Estimated by a model fitted to DFT

Crystal  Symmetry  System  Functional  Result
CaF2  Fm-3m  interstitial Cr atom with charge +3, fluorite-type  ML-predicted r2SCAN  migration barrier 2.36 eV
In2O3  Ia-3  interstitially diffusing Ti, q = +2, bixbyite  ML-predicted r2SCAN  diffusion barrier 1.58 eV
ZrO₂  P4₂/nmc, tetragonal  diffusion of interstitial vanadium, tetragonal, charge state +2  surrogate DFT-HSE06  migration barrier 2.31 eV
cobalt  P63/mmc  vacancy-mediated vanadium diffusion on the Co sublattice, hcp  ML-estimated DFT (r2SCAN)  migration barrier 0.78 eV
HfO2  P21/c  migration of interstitial Ru, monoclinic, charge 0  ML-estimated r2SCAN  activation energy for migration 2.67 eV
GaSb  -  Ti_Ga–V_Ga complex [+2], zinc-blende  ML-r2SCAN  kinetic barrier to long-range diffusion 1.69 eV
GeO2  -  Mn_i in the +4 charge state, rutile  estimated r2SCAN  rate-limiting migration barrier 1.39 eV
zinc-blende GaAs  -  Nb_Ga–V_Ga pair carrying total charge -1  estimated HSE06  hopping barrier for long-range diffusion 2.07 eV
SiC  F-43m  interstitial oxygen diffusion, 3C, charge +2  ML-estimated r2SCAN  activation energy for migration 3.39 eV
WSe2  P63/mmc  Br interstitial carrying total charge +1, bulk 2H  estimated r2SCAN  migration barrier 0.92 eV
Si  Fd-3m  0 state of mobile interstitial Nb, diamond-cubic  surrogate HSE06  migration barrier 2.27 eV
wurtzite AlN  -  S(N) diffusing via V(N) in charge state +4  surrogate HSE06  kinetic barrier to long-range diffusion 2.81 eV
Ge  Fd-3m  interstitial Cr atom in charge state 0, diamond-cubic  ML-predicted HSE06  migration barrier 0.64 eV
litharge-type SnO  -  interstitial H atom with charge -1  surrogate HSE06  migration barrier 0.54 eV
C  Fd-3m  interstitial Cr diffusion, diamond-cubic, charge +3  ML-r2SCAN  kinetic barrier to long-range diffusion 2.42 eV
InGaZnO4  P2/m  Ar_int [0], ordered crystalline  surrogate HSE06  migration enthalpy 0.97 eV
ZnO  P63mc  N_i, q = -1, wurtzite  estimated r2SCAN  migration barrier 1.57 eV
InP  F-43m  Au(i) [-1], zinc-blende  surrogate r2SCAN  rate-limiting migration barrier 0.74 eV
zinc-blende ZnSe  -  interstitial P atom in charge state -1  ML-predicted r2SCAN  migration energy 0.93 eV
TiSi2  Fddd  substitutional Li on the Ti sublattice diffusing with a Ti vacancy, C54  ML-r2SCAN  kinetic barrier to long-range diffusion 3.18 eV
bcc Nb  -  interstitial He atoms  surrogate r2SCAN  long-range migration barrier 0.32 eV
TiO2  -  Ta_Ti-V_Ti pair with charge -3, rutile  surrogate r2SCAN  migration barrier 2.55 eV
ZnTe  F-43m  interstitial Au diffusion, zinc-blende, charge -1  estimated r2SCAN  migration energy 0.78 eV
YOF  R-3m  Zr migration by the interstitial mechanism, rhombohedral, charge +2  ML-estimated r2SCAN  migration barrier 1.82 eV